# Properties predicted by machine learning for known or invented materials (not simulated directly)

[ML-r²SCAN+rVV10] Pm-3m TaIr3(110) on P-3m1 SnS2(0001) (remark: this method failed a lab check): W_sep = 2.9 J m⁻²